Values estimated by a neural network for possibly hypothetical materials (not calculations).

When monoclinic GaNa3Se3 in No. 14 is calculated with ML-HSE, the ε_∞ is 4.21.
We ran ML-HSEsol on CaScPF2 in P3m1 and found that its ε_∞ is 5.34.
When triclinic Al2Te9W6Se3 in No. 1 is calculated with ML-r²SCAN, the ε_∞ (r2SCAN) is 12.4.
When rhombohedral ZnTmPO in No. 166 is calculated with ML-HSE, the ε_∞ is 7.25.